Within ML-HSE, quadruple perovskite LaCu3Fe4O12 is found to have an electronic contribution to the dielectric constant of 7.6.

Cu2ZnSiS4 [I-4] was studied in ML-r²SCAN, where its electronic dielectric permittivity εel (r2SCAN meta-GGA) equals 6.8.

VRhTe [F-43m] was studied in ML-r²SCAN, where its electronic dielectric permittivity εel (r2SCAN meta-GGA) equals 26.

Within ML-r²SCAN, ZrSe2O6 [P63/mmc] is found to have an electronic dielectric permittivity εel (r2SCAN meta-GGA) of 3.4.